| crystal | space group | case | method | remark | result |
|---|---|---|---|---|---|
| Cu2HgSiSe3S | Cm | P on S's site, in the growth that favours it most | ML-r2SCAN with HSE06 band edges | further charges may be stable | defect formation energy E^f for a mid-gap Fermi level 0.92 eV |
| PtZn contact on Si(111) | - | - | ML-r2SCAN with HSE06 band edges | this method failed a lab check | Schottky barrier height for electrons 0.69 eV |
| a-C₈₆N₉Si₅ (2.513 g/cm3) | - | - | ML-r2SCAN+rVV10 | a learned potential made the glass | energy of formation from the elements 0.44 eV atom⁻¹ |
| ZrSiTe–ML ZrS₂ interface | - | - | ML-r2SCAN+rVV10 with HSE06 band edges | this method failed a lab check | Schottky barrier height for electrons 0.29 eV |
| orthorhombic Ti₉Se₂(010) on a monoclinic InGa₃N₄(010) [wurtzite (11-20)] substrate | - | - | ML-r2SCAN+rVV10 | this method failed a lab check | separation work 2.51 J m-2 |
| CoSnO₂ | R3̄m, no. 166 | - | ML-DFT (r2SCAN) | - | modulus of rigidity 73 GPa |
| Dy₂IrAu(211) surface | Fm3̄m, no. 225 | - | ML-DFT (r2SCAN) | - | electron work function 3.22 eV |
| K₃Ag₃Sb₂ | R3̄m, no. 166 | - | ML-r2SCAN and r2SCAN+rVV10 | - | high-frequency relative permittivity 8.1 |